Values estimated by a neural network for real and hypothetical materials (not first-principles results).

N diffusion via vacancies in Ca$_{2}$Sc$_{3}$N$_{4}$ (calcium scandium nitride) [R$\bar{3}$m] (path: the easiest) was studied in ML-r²SCAN on a learned potential's paths, where its migration barrier equals 2.2 eV. Within ML-DFT-r2SCAN, Nd2W2O7(TeO3)2 [P-1] is found to have a mean electron mass of 5 m_e. Within ML-r²SCAN+rVV10 with HSE06 band edges, P-6m2 TaN(10-10) on Pbcn BiVO4(001) (remark: this method failed a lab check) is found to have an electron barrier of 0.7 eV. Within ML-DFT-r2SCAN, Ca$_{8}$Au$_{3}$N (calcium gold nitride) [C222] is found to have a shear modulus of 14 GPa.